Q: What does ML-r²SCAN with HSE06 band edges give for a lithium-on-magnesium antisite in monoclinic Li3Mg2SbO6 (C2/m, #12) (growth conditions most conducive to defect formation) (remark: further charges may be stable)?
A: The formation energy ΔEf with the Fermi level at the center of the bandgap is -0.2 eV.

Q: What does ML-r2SCAN give for tetragonal Hf16Zn14Si9B9C16 (P-42m, #111)?
A: The estimated Eg is 0.0 eV.

Q: What does an ML model of a learned potential give for amorphous Ge42Si19Ga27Te12?
A: The volumetric mass density is 4.7 g/cm^3.

Task: estimate the ML-r²SCAN+rVV10 result for a-Ti0.54Hf0.35Al0.11O1.945 (remark: a learned potential made the glass).
Answer: energy of formation ΔEf -3.4 eV atom⁻¹